Surrogate-model predictions

compound	space group	case	functional	remark	result
hexagonal La2O3	P-3m1	nearest-neighbour pair of P substituting for La and an extra Fe atom between lattice sites	surrogate HSE06	-	binding energy for P_La(-3) + Fe_i(0) → P_La–Fe_i(-3) 1.33 eV
BeO	P63mc	Cu in interstitial configuration, q = -1, wurtzite	ML-HSE06	-	rate-limiting migration barrier 0.8 eV
wurtzite AlN	-	Ca on Al's site next to interstitial N	surrogate HSE06	shallow levels aren't counted	transition level above valence band (0/-1) 2.76 eV
polar orthorhombic HfO2	-	O at an interstitial site and the La_Hf substitutional defect on neighbouring sites	estimated HSE06	-	fixed-charge binding energy (q = +1) 1.01 eV
bixbyite In2O3	-	nearest-neighbor pair of a Te atom occupying an O site and substitutional Li on the In sublattice	surrogate HSE06	-	binding energy (positive if they attract) (Li_In(-2) + Te_O(+2) → Li_In–Te_O(0)) 3.26 eV
cubic Y2O3	-	Ca_Y-Ta_Y pair	estimated HSE06	shallow levels aren't counted	position of the 0/-1 level above the VBM 5.12 eV
wurtzite GaN	-	In_Ga-V_N pair	ML-HSE06	shallow levels aren't counted	energy of the +3/+2 transition below the conduction band bottom 3.04 eV
zinc-blende AlAs	F-43m	nearest-neighbor pair of a H atom at an interstitial site and the As vacancy	ML-predicted HSE06	shallow levels aren't counted	thermodynamic charge transition level (-1/-2) from the valence band 1.85 eV
4H-SiC	P63mc	complex of a Si atom occupying a C site and a vacant C site	ML-estimated HSE06	shallow levels aren't counted	energy of the +1/0 transition above the valence band top 1.52 eV
Si2N2O	Cmc21	Si occupying one N site immediately neighbouring the V_Si defect	ML-HSE06	-	reaction energy gain for Si_N(+1) + v_Si(+1) → Si_N–v_Si(+2) 7.26 eV
θ-Al2O3	-	Ge atom occupying an Al site next to an extra, interstitial Fe atom	ML-estimated HSE06	-	binding energy of the pair in charge state -1 0.63 eV
zinc-blende InP	F-43m	As_In-N_P complex	estimated HSE06	-	binding energy with pair and constituents neutral 0.62 eV
ZnSe	F-43m	Ta migration by the interstitial mechanism, zinc-blende, charge +2	ML-r2SCAN	-	migration energy 1.32 eV
zinc-blende GaAs	F-43m	first-neighbour pair formed by the Hf_Ga substitutional defect and substitutional Sn on the Ga site	ML-estimated HSE06	-	neutral-state association energy -0.26 eV
silicon	-	single Li interstitial with Te occupying one Si site as its nearest neighbour	surrogate HSE06	shallow levels aren't counted	ε(+3/+2) − E_V 0.23 eV
bulk 2H-WSe2	-	Mg on W's site next to N on Se's site	ML-estimated HSE06	-	binding energy (positive if they attract) (between neutral defects) 0.54 eV